Values estimated by a neural network (not first-principles results):

Formula	Method	Remark	Result
cubic NaBr(100)/cuprite Cu₂O(110) junction	ML-r2SCAN+rVV10 with HSE06 band edges	-	valence band discontinuity ΔE_v (positive if higher in NaBr) -2.52 eV
hexagonal CdS(112̄0)/rhombohedral NdAlO₃(112̄0) junction	ML-r2SCAN+rVV10 with HSE06 band edges	4f levels left out	valence band discontinuity ΔE_v (positive if higher in CdS) 1.42 eV